the a-SiO₂/a-HfO₂ heterostructure with a ternary oxide interlayer of 50 cation% Ge and 50 cation% Sr was studied in ML-DFT-r2SCAN (remark: a learned potential made the glass; this method failed a lab check; the HfO2 is largely crystalline), where its threshold voltage shift ΔVth equals -0.633 V.

amorphous SiO2/HfO2 with an oxide layer of 50% Al and 50% Zr was studied in ML-DFT-r2SCAN (remark: a learned potential made the glass; this method failed a lab check; the HfO2 is largely crystalline), where its threshold voltage shift ΔVth equals 0.038 V.